ML-DFT-r2SCAN predicts that C₂Fe₂IrTi₃ in P4mm has an estimated electronic band gap of 0.0 eV.
ML-r2SCAN+U gives CdF₅W in C2/c an estimated electronic band gap of 2.4 eV.
ML-DFT-r2SCAN gives B₂Co₂CrTi in P6̄2m an estimated electronic band gap of 0.0 eV.
ML-DFT-r2SCAN predicts that Al₃Ca₃NiP₂Sb₃ in P1̄ has an estimated electronic band gap of 0.1 eV.
ML-DFT-r2SCAN predicts that Ba₄Mg₆O₁₄Ru in Pmm2 has an estimated electronic band gap of 0.2 eV.
ML-DFT-r2SCAN predicts that AgN₄Zr₆ in Cmcm has an estimated electronic band gap of 0.0 eV.
ML-r2SCAN+rVV10 gives NaW in P2₁/c an estimated electronic band gap of 0.0 eV.
ML-r2SCAN+rVV10 predicts that Y4InTe2Se in P2/m has an estimated electronic band gap of 0.0 eV.
ML-DFT-r2SCAN gives BiSe₆VZn₂ in Pnma an estimated electronic band gap of 0.7 eV.
ML-DFT-r2SCAN predicts that Ti9Pt7N2 in Pm-3m has an estimated electronic band gap of 0.0 eV.
ML-DFT-r2SCAN predicts that Mg₄O₅Zn in Pmmn has an estimated electronic band gap of 3.9 eV.
ML-r2SCAN+rVV10 gives As₂Sb₂SiSn in Cm an estimated electronic band gap of 0.1 eV.
ML-r2SCAN+U predicts that FeMnO₆SrY in I4₁/a has an estimated electronic band gap of 1.6 eV.
ML-DFT-r2SCAN gives Rh₁₉Ru₈Ta in P3m1 an estimated electronic band gap of 0.0 eV.
ML-r2SCAN+rVV10 gives Ba₄P₃SbSn₂ in R3̄ an estimated electronic band gap of 0.4 eV.
ML-r2SCAN+rVV10 gives Y8Be3Te4Se in Ibam an estimated electronic band gap of 0.0 eV.